ML-r2SCAN+rVV10 gives Ti(0001) on top of ZnWO$_4$(010) (remark: this method failed a lab check) a contact angle of 67 degrees.
ML-r2SCAN+rVV10 gives Rh(111) on top of tungsten carbide-type TaN(10$\bar{1}$0) (remark: this method failed a lab check) a contact angle of 85 degrees.
ML-r2SCAN+rVV10 gives Na(110) on top of anatase-type TiO$_2$(101) (remark: this method failed a lab check) a contact angle of 4 degrees.
ML-r2SCAN+rVV10 predicts that W(110) on YAlO3(100) (orthorhombic perovskite structure) (remark: this method failed a lab check) has a contact angle of 122 degrees.
ML-r2SCAN+rVV10 predicts that Rh(001) on top of Zr-terminated ZrB$_2$(0001) (remark: this method failed a lab check) has a contact angle of 15 degrees.
ML-r2SCAN+rVV10 gives Ca(111) on top of NbSi$_2$(0001) (remark: this method failed a lab check) a contact angle of 0 degrees.
ML-r2SCAN+rVV10 gives Pb(001) on top of Ta$_2$Si(112) (remark: this method failed a lab check) a contact angle of 0 degrees.
ML-r2SCAN+rVV10 predicts that CuPd(110) on top of SrHfO$_3$(001) (remark: this method failed a lab check) has a contact angle of 108 degrees.
ML-r2SCAN+rVV10 gives Ir(111) on AlF3(01−12) (rhombohedral trifluoride structure) (remark: this method failed a lab check) a contact angle of 150 degrees.
ML-r2SCAN+rVV10 gives Os(0001) on top of Y$_2$O$_3$(110) (remark: this method failed a lab check) a contact angle of 128 degrees.
ML-r2SCAN+rVV10 gives Ni(111) on top of Sc$_2$Si$_2$O$_7$(111) (remark: this method failed a lab check) a contact angle of 125 degrees.
ML-r2SCAN+rVV10 gives TiN(001) on top of Na$_2$O(111) (remark: this method failed a lab check) a contact angle of 130 degrees.
ML-r2SCAN+rVV10 gives Ca(001) on top of ε-TaN-type TaN(10$\bar{1}$1) (remark: this method failed a lab check) a contact angle of 0 degrees.
ML-r2SCAN+rVV10 gives Sb(0001) on top of TiC(001) (remark: this method failed a lab check) a contact angle of 5 degrees.
ML-r2SCAN+rVV10 gives Co(0001) on La2O3(0001) (A-type sesquioxide structure) (remark: this method failed a lab check) a contact angle of 121 degrees.
ML-r2SCAN+rVV10 gives Bi(0001) on top of B-terminated Mo$_2$B(001) (remark: this method failed a lab check) a contact angle of 0 degrees.
ML-r2SCAN+rVV10 gives Ni(111) on top of CoSi(110) (remark: this method failed a lab check) a contact angle of 55 degrees.
ML-r2SCAN+rVV10 predicts that Nb(110) on Mo2C(101) (ζ-Fe2N structure) (remark: this method failed a lab check) has a contact angle of 27 degrees.
ML-r2SCAN+rVV10 gives CoAl(110) on VC(001) (rock salt structure) (remark: this method failed a lab check) a contact angle of 88 degrees.
ML-r2SCAN+rVV10 gives Nb(110) on top of Mo$_2$N(100) (remark: this method failed a lab check) a contact angle of 42 degrees.
ML-r2SCAN+rVV10 gives Sc(0001) on top of Al-terminated Ti$_2$AlC(0001) (remark: this method failed a lab check) a contact angle of 12 degrees.
ML-r2SCAN+rVV10 predicts that Ca(111) on top of Na$_2$O(111) (remark: this method failed a lab check) has a contact angle of 112 degrees.
ML-r2SCAN+rVV10 predicts that Ni(111) on MoO2(100) (tugarinovite structure) (remark: this method failed a lab check) has a contact angle of 102 degrees.
ML-r2SCAN+rVV10 predicts that Tl(0001) on top of Si-terminated Mo$_3$Si(110) (remark: this method failed a lab check) has a contact angle of 0 degrees.
ML-r2SCAN+rVV10 gives Ba(110) on BaF2(110) (fluorite structure) (remark: this method failed a lab check) a contact angle of 66 degrees.
ML-r2SCAN+rVV10 predicts that Mo(110) on top of PbWO$_4$(101) (remark: this method failed a lab check) has a contact angle of 135 degrees.
ML-r2SCAN+rVV10 gives Cr(110) on top of B-terminated Ta$_2$B(001) (remark: this method failed a lab check) a contact angle of 57 degrees.
ML-r2SCAN+rVV10 predicts that CuAu(101) on Sn-ended Zr2SnC(0001) (211 MAX structure) (remark: this method failed a lab check) has a contact angle of 49 degrees.
ML-r2SCAN+rVV10 gives Fe(110) on top of MoB$_2$(10$\bar{1}$4) (remark: this method failed a lab check) a contact angle of 61 degrees.
ML-r2SCAN+rVV10 predicts that CuPd(110) on MgO(001) (rock salt structure) (remark: this method failed a lab check) has a contact angle of 119 degrees.
ML-r2SCAN+rVV10 predicts that Li(110) on top of NbC(110) (remark: this method failed a lab check) has a contact angle of 0 degrees.
ML-r2SCAN+rVV10 predicts that Hf(0001) on top of Pd$_2$Si(10$\bar{1}$1) (remark: this method failed a lab check) has a contact angle of 41 degrees.